# Predictions of a model fitted to DFT for possibly hypothetical materials

- amorphous Sn36S33Hf19Ti12 oxide: ML-r2SCAN+rVV10 (remark: a learned potential made the glass) gravimetric density 5.16 g cm⁻³
- Ge3SiTe5 (P2_1/c): ML-DFT-r2SCAN optical dielectric constant calculated with r2SCAN 14.7
- ZrNCl monolayer on a W(100) electrode: ML-r2SCAN+rVV10 with HSE06 band edges (remark: this method failed a lab check) ΦBn -0.19 eV
- KNb0.75Sb0.25O3/BiAl0.75Ga0.25O3 on K0.5Ag0.5TaO3(001): an ML model of a dielectric-dependent hybrid with spin–orbit coupling (remark: this method failed a lab check) valence-band edge of KNb0.75Sb0.25O3 above that of BiAl0.75Ga0.25O3 -0.83 eV
- Rh8Ni2Pt (C2/m): ML-DFT-r2SCAN plasma frequency 4.43 eV
- Y2TeSeS (C2/m), S_{Y}: ML-r2SCAN+rVV10 with HSE06 band edges (remark: further charges may be stable) (+/0) charge transition level above the VBM 0.63 eV
- In0.125Al0.875As0.5Sb0.5/Al0.875Ga0.125As0.0625Sb0.9375 (substrate: GaSb(001)): ML-HSE06 with spin–orbit coupling (remark: this method failed a lab check) valence-band edge of In0.125Al0.875As0.5Sb0.5 above that of Al0.875Ga0.125As0.0625Sb0.9375 -0.18 eV
- ZnMg2O3 (R3m): ML-DFT-r2SCAN (remark: without LO-TO splitting) highest-frequency Γ mode without LO–TO splitting 596 1/cm
- rubidium metasilicate (Rb2SiO3) (Cmcm): ML-DFT-r2SCAN average electron effective mass 0.45 m0
- β-Ga2O3/β-(Al0.625Ga0.375)2O3 (substrate: β-Al1.5Ga0.5O3(010)): an ML model of a dielectric-dependent hybrid with spin–orbit coupling (remark: this method failed a lab check) conduction-band edge of β-Al1.25Ga0.75O3 above that of β-Ga2O3 1.41 eV
- HgK2Cl4 (Cmmm): ML-r2SCAN+rVV10, averaged at 300 K ⟨mh*⟩ 2.94 m0
- NiLa2SrS2(01-13) surface (P-3m1): an ML model of the study of adsorption in HSE06+D4 (starting from r2SCAN's structures) Cl* adsorption energy ΔE_ads (hybrid DFT, HSE06+D4) -2.95 eV